(001)-oriented BiC3N3H6S6 surface (P-1, no. 2) by ML-r²SCAN+rVV10 => ionization potential 6.12 eV